formula  functional  remark  E_c − E_F at the interface [eV]
Sb (0001)/CaCO3 (10-14) contact  ML-r²SCAN+rVV10 with HSE06 band edges  this method failed a lab check  3.7